# Properties predicted by machine learning for materials that may not exist

ML-r²SCAN+rVV10 run on Nb(110) on top of Bi2O3(−101) (remark: this method failed a lab check) finished: work of adhesion (lesser of the work of separation and twice the metal surface energy) = 2.17 J m-2
ML-r²SCAN+rVV10 run on Li(110) on top of MgAl2O4(001) (remark: this method failed a lab check) finished: work of adhesion (lesser of the work of separation and twice the metal surface energy) = 0.72 J m-2
ML-r²SCAN+rVV10 run on K(110) on top of SrF2(110) (remark: this method failed a lab check) finished: work of adhesion (lesser of the work of separation and twice the metal surface energy) = 0.237 J m-2
ML-r²SCAN+rVV10 run on W(110) on BaF2(110) (fluorite structure) (remark: this method failed a lab check) finished: work of adhesion (lesser of the work of separation and twice the metal surface energy) = 0.61 J m-2